Surrogate-model predictions

Task: estimate the estimated r2SCAN result for interstitial C atoms in the -2 charge state in Ga2O3 (β-phase).
Answer: migration barrier 1.53 eV